A machine-learned model estimated all of the following values to approximate the stated functional; they are not calculations or measurements. Some random noise has been added.

The estimated HSE06 Eb (neutral pair from neutral constituents, positive means attraction) for the Fe-Na pair (Fe_i–Na_Si) in elemental silicon is 2.2 eV.
The binding energy (positive if they attract) (between neutral defects) that estimated HSE06 assigns to Bi on F's site next to interstitial Na in CaF2 (Fm-3m) is 4.26 eV.
Property: binding energy (neutral defects, positive if bound); system: the Pt-C pair (Pt<sub>i</sub>–C<sub>i</sub>) in α-Ge; estimated HSE06 value: 1.43 eV.
Method: estimated r2SCAN; property: separation energy per unit area (after relaxation, impurity kept on the side that minimizes the energy); structure: V-terminated cubic perovskite-structured SrVO3(001) covered first with a sheet density of 1.4e15 boron atoms per cm² and then with V(110) (remark: not checked against measurements); value: about 1.8 J m⁻².
For phosphorus at a site normally held by Si at the Si(111) face beneath a layer of TiN (remark: an idealized interface), the segregation energy (best interface site versus semiconductor bulk, negative values favour pile-up) at the estimated r2SCAN level of theory is -1.1 eV.
This section concerns a S–Sc defect pair (Sᵢ–Sc_Ca) in cubic calcium fluoride, whose binding energy (positive if they attract) (between neutral defects) in estimated HSE06 is about 6.2 eV.
In the estimated r2SCAN description of In(101)/N-terminated TaN(0001) (tungsten carbide type) with fluorine at an areal density of 7.5 nm^-2 between film and substrate (remark: not checked against measurements), the relaxed work of adhesion is 1.3 J m⁻².
Our estimated r2SCAN estimate of the relaxed adhesion energy (work per area to split the interface, minimized over which surface keeps the impurity) for the RuAl(110)/In2O3(110) (bixbyite type) boundary decorated with chromium at a dose of 1.1e15 cm^-2 (remark: not checked against measurements) is about 3.1 J m⁻².
Estimated r2SCAN | Sb(0001) on Zr-terminated aluminium diboride-structured ZrB2(0001) with boron at a dose of 9.6e14 cm^-2 trapped beneath the film (remark: not checked against measurements) | relaxed work of adhesion | 1.54 J m⁻²
For a substitutional aluminum atom at the buried interface of Y-covered Ge(111) (remark: an idealized interface), the estimated r2SCAN energy of segregation (dopant at the optimal interface site minus dopant in the semiconductor) is -0.83 eV.
The estimated r2SCAN data give the minimum segregation energy (interface minus semiconductor interior, at the most favourable site) for the Ti5Ge3/SiGe(110) heterointerface hosting bismuth substituting for Si (remark: an idealized interface) as -0.8 eV.
For the a-Mg0.8Al0.2O1.1/Si(001) interface with interstitial sulfur (remark: an idealized interface; a learned potential made the glass), estimated r2SCAN gives the interface segregation energy as -2.21 eV.
